ML estimates for real and hypothetical materials (not simulated directly).

compound, space group, theory, resistivity ρ at 300 K [micro-ohm cm]
YPtRu, P-62m, ML-PBEsol with spin–orbit coupling, 61
Ga3Nb5, "I4/mcm, #140", ML-r²SCAN, 54
GaZnTi2, "R3m, #160", ML-r²SCAN, 39
Ti4MgN5, "Immm, #71", ML-PBEsol, 27